Approximate values: calculated results with some random noise added.

In the case of the tetragonal CuGaTe2 (110)/tetragonal Li2CN2 (101) interface, the VBO (CuGaTe2 − Li2CN2) from approximate r2SCAN+rVV10 with HSE06 band edges is about 1.7 eV.
Density functional theory with approximate r2SCAN+rVV10 with HSE06 band edges puts the VBO (PdF4 − Si3N4) for the orthorhombic PdF4 (110)/hexagonal Si3N4 (11-20) interface at 1.34 eV.
Q: What is the approximate r2SCAN+rVV10 with HSE06 band edges VBO (PbTe − Y2Si2O7) for the cubic PbTe (110)/monoclinic Y2Si2O7 (010) interface? A: 3.0 eV.
The VBO (TiCoSb − SnO) obtained with approximate r2SCAN+rVV10 with HSE06 band edges for the cubic TiCoSb (100)/tetragonal SnO (001) interface is -0.6 eV.
As for P42/mnm TiO2(100) on P42/mnm GeO2(100), the VBO (TiO2 − GeO2) with approximate r2SCAN+rVV10 with HSE06 band edges comes out at 0.17 eV.
With approximate r2SCAN+rVV10 with HSE06 band edges, the VBO (LaTaO4 − ZnS) for the monoclinic LaTaO4 (100)/cubic ZnS (110) interface is about -1.4 eV.
If approximate r2SCAN+rVV10 with HSE06 band edges is used for the rhombohedral RbSmO2 (10-14)/cubic AlP (110) interface (remark: 4f levels left out), the resulting VBO (RbSmO2 − AlP) is about -2.24 eV.
The VBO (RuAl2 − InSe) obtained with approximate r2SCAN+rVV10 with HSE06 band edges for Fddd RuAl2(001) on P63/mmc InSe(0001) is 0.88 eV.
In the case of the tetragonal MgF2 (100)/orthorhombic TlF3 (010) interface, the VBO (MgF2 − TlF3) from approximate r2SCAN+rVV10 with HSE06 band edges is -0.24 eV.
Going by approximate r2SCAN+rVV10 with HSE06 band edges, the VBO (GeTe − Ba2NF) for the cubic GeTe (110)/rhombohedral Ba2NF (10-14) interface should be 1.0 eV.
